compound	theory	remark	result
amorphous Se0.58Sc0.2Si0.16Ga0.06	ML-r²SCAN+D3	a learned potential made the glass	estimated gap without tail states 2.2 eV
amorphous Se67Mg33 oxide	ML-HSE06 hybrid DFT	a learned potential made the glass	estimated gap with tail states 4.4 eV
amorphous Si0.75Y0.25O1.88	ML-r2SCAN meta-GGA	a learned potential made the glass	estimated gap with tail states 4.8 eV
amorphous Si0.47Sr0.3La0.12Mg0.11O1.53	ML-HSE06 hybrid DFT	a learned potential made the glass	estimated gap with tail states 5.5 eV
amorphous Se48Sb15S37	ML-HSE06 hybrid DFT	a learned potential made the glass	estimated gap without tail states 1.9 eV
amorphous Se0.5Te0.27Si0.12Ga0.11	ML-r²SCAN+D3	a learned potential made the glass	estimated gap without tail states 1.3 eV
amorphous Ga26Ge19Se43S12	ML-HSE06 hybrid DFT	a learned potential made the glass	estimated gap without tail states 2.4 eV
amorphous Ge26Te60Se14	ML-r²SCAN+D3	a learned potential made the glass	estimated gap without tail states 1.0 eV
amorphous As34Sb23Se43	ML-r²SCAN+D3	a learned potential made the glass	estimated gap without tail states 1.4 eV
amorphous silicon magnesium oxynitride (Si0.77Mg0.23O1.098N0.448)	ML-HSE06 hybrid DFT	a learned potential made the glass	estimated gap with tail states 4.5 eV
amorphous Ge31Sb18Te51	ML-r²SCAN+D3	a learned potential made the glass	estimated gap without tail states 0.9 eV
amorphous silicon aluminum oxynitride (Si0.93Al0.07O1.066N0.599)	ML-HSE06 hybrid DFT	a learned potential made the glass	estimated gap with tail states 4.7 eV
amorphous Se0.33Ga0.3Te0.24Ge0.13	ML-r²SCAN+D3	a learned potential made the glass	estimated gap without tail states 1.5 eV
amorphous Te0.56Sb0.31Se0.13	ML-r²SCAN+D3	a learned potential made the glass	estimated gap without tail states 1.0 eV
amorphous silicon scandium aluminum oxynitride (Si0.53Sc0.31Al0.16O1.262N0.335)	ML-r2SCAN meta-GGA	a learned potential made the glass	estimated gap with tail states 3.3 eV
amorphous Al50Si43Y7 oxynitride with 24% N	ML-r2SCAN meta-GGA	a learned potential made the glass	estimated gap with tail states 3.5 eV
amorphous Se0.57Si0.18Sb0.17Te0.08	ML-r²SCAN+D3	a learned potential made the glass	estimated gap without tail states 1.9 eV
amorphous Mg55Si32Al8Ti5 oxide	ML-r2SCAN meta-GGA	a learned potential made the glass	estimated gap with tail states 3.6 eV
amorphous Se0.49As0.27Ge0.24	ML-r²SCAN+D3	a learned potential made the glass	estimated gap without tail states 1.5 eV
amorphous S0.42Sb0.32Si0.26	ML-r²SCAN+D3	a learned potential made the glass	estimated gap without tail states 1.7 eV
amorphous Te0.46Se0.21As0.18Ge0.09Ga0.06	ML-r²SCAN+D3	a learned potential made the glass	estimated gap without tail states 1.1 eV
amorphous Ge32Si12Ga19Sb37	ML-r²SCAN+D3	a learned potential made the glass	estimated gap without tail states 1.3 eV
amorphous Al73Si23Ta4 oxide	ML-r2SCAN meta-GGA	a learned potential made the glass	estimated gap with tail states 4.3 eV
amorphous Ga–As–Se–S (6 at.% Ga, 22 at.% As, 25 at.% Se and 47 at.% S)	ML-HSE06 hybrid DFT	a learned potential made the glass	estimated gap without tail states 2.3 eV